Estimated by a model fitted to DFT

{"compound": "SiC", "space_group": "P63mc", "system": "Mo on interstitial sites carrying total charge +2, 4H", "method": "estimated r2SCAN", "kinetic barrier to long-range diffusion [eV]": 3.03}